A fitted model's guesses for known or invented materials (not first-principles results):

When Re3HSe4 in No. 12 (300 K) is calculated with ML-r2SCAN+rVV10, the heat-carrier mean free path (median) is 79 nm.
We ran ML-r2SCAN+rVV10 on TeIn4CrSe8 in No. 111 (300 K) and found that its heat-carrier mean free path (median) is 23.5 nm.
When MgSi(BO3)2 in No. 148 (300 K) is calculated with ML-r2SCAN, the heat-carrier mean free path (median) is 37 nm.
We ran ML-r2SCAN+U on Ca9Mg3Mo4O20 in No. 14 (300 K) and found that its heat-carrier mean free path (median) is 36.3 nm.
When Mn2WO4 in No. 55 (300 K) is calculated with ML-r2SCAN+U, the heat-carrier mean free path (median) is 22.6 nm.
When SrGa2As2 in No. 194 (300 K) is calculated with ML-r2SCAN, the heat-carrier mean free path (median) is 34.7 nm.
We ran ML-r2SCAN on MgTiGeO5 in No. 9 (300 K) and found that its heat-carrier mean free path (median) is 20.9 nm.
When KNbO2 in No. 194 (300 K) is calculated with ML-r2SCAN, the heat-carrier mean free path (median) is 41 nm.